These calculated values have been blurred a little, so none is exact.

[approximate HSE06 hybrid DFT] The migration energy for two-dimensional diffusion in the (1 -1 2) plane for Au diffusing interstitially in rhombohedral LaAlO₃ (R-3c, rhombohedral, singly negative) is about 0.9 eV.
Here the conduction-band edge of RuP₂ above that of Sr₃As₄ for orthorhombic ruthenium diphosphide (101) on orthorhombic Sr₃As₄(110) is given by approximate r²SCAN+rVV10 with HSE06 band edges as about -0.6 eV.
Our approximate r²SCAN with HSE06 band edges estimate of the p-type barrier height for crystalline Hf3Nb on amorphous Al2O3 with 4.5 O/nm² between them (remark: a learned potential made the glass; doubtful) is 4.71 eV.
Here the E(solute in Ge) − E(solute in Si₀.₂₅Ge₀.₇₅) for Tl_Ge or Tl_Si at the Ge/Si₀.₂₅Ge₀.₇₅(001) heterointerface (1.59×10¹⁴ atoms/cm²) (remark: the alloy is an ordered stand-in) is given by approximate HSE06 hybrid DFT as -0.14 eV.
With approximate HSE06 hybrid DFT, the metastable transition level ε(+6/+5) measured from the VBM for a complex of C substituting for O and Si substituting for Hf in polar orthorhombic HfO₂ (Pca2₁, orthorhombic) (remark: the host may rearrange around C_O–Si_Hf(+6); C_O–Si_Hf(+6) may not be converged) is 2.47 eV.
Approximate r2SCAN meta-GGA | migration of the Mo(Ru)–V(Ru) pair in hcp Ru (P6₃/mmc, hexagonal) | Qd | about 5.0 eV
The approximate r2SCAN meta-GGA prediction for the transition level ε(0/−1) measured from the VBM of Ge on Ga's site next to Li on Ga's site in wurtzite GaN (P63mc) is 0.55 eV.
For In_Ge or In_Si at the Si₀.₅Ge₀.₅/Ge(001) heterointerface (1.55×10¹⁴ atoms/cm²) (remark: the alloy is an ordered stand-in), the approximate r2SCAN meta-GGA dopant energy difference (Si₀.₅Ge₀.₅ interior minus Ge interior) is 0.22 eV.
Approximate r²SCAN (Ansatz, on VASP's structure) puts the impurity segregation energy from the bulk for silicon contacted by amorphous Ti₀.₅₀Si₀.₅₀ (sample 10) with B in place of Si at site 2 of plane 5 (4 neighboring Si atoms) at -0.13 eV.
Property: transition level ε(−1/−2) measured from the VBM; system: a vacancy of B next to a vacancy of N in h-BN (P63/mmc) (remark: the host may rearrange around v_B–v_N(-2)); approximate PBE0 value: 4.11 eV.
